{"formula": "monoclinic C24 Si17 W1", "sg": "Pm", "xc": "ML-r2SCAN meta-GGA", "net spin moment [Bohr magnetons per atom]": 0.000}
{"formula": "orthorhombic Ba2 H1 La10", "sg": "Cmm2", "xc": "ML-r2SCAN meta-GGA", "net spin moment [Bohr magnetons per atom]": 0.002}
{"formula": "cubic Bi4 Rh4 Sr3", "sg": "I4̄3m", "xc": "ML-r2SCAN+rVV10", "net spin moment [Bohr magnetons per atom]": 0.001}
{"formula": "trigonal Pd3 Rb2 S2 Se2", "sg": "P3m1", "xc": "ML-HSE06 hybrid DFT", "net spin moment [Bohr magnetons per atom]": 0.000}
{"formula": "trigonal Au5 B2 Fe2 Pd5", "sg": "P3̄m1", "xc": "ML-r2SCAN meta-GGA", "net spin moment [Bohr magnetons per atom]": 0.001}
{"formula": "triclinic Ca2 Cr1 F8", "sg": "P1̄", "xc": "ML-r2SCAN+U", "net spin moment [Bohr magnetons per atom]": 0.178}
{"formula": "Sn4As2Se", "sg": "P4/nmm", "xc": "ML-r2SCAN+rVV10", "net spin moment [Bohr magnetons per atom]": 0.000}
{"formula": "tetragonal Cr1 F4 O1", "sg": "I4/m", "xc": "ML-r2SCAN+U+rVV10", "net spin moment [Bohr magnetons per atom]": 0.001}